1. NpMo6S8 (R-3), (2-1-16) surface: an ML model of the study of adsorption in HSE06+D4 (starting from r2SCAN's structures) adsorption energy of O by HSE06+D4 -0.1 eV
2. tetragonal CaCoZnP(111) surface (P4/nmm, no. 129): ML-r²SCAN adsorption energy of H by r2SCAN -0.4 eV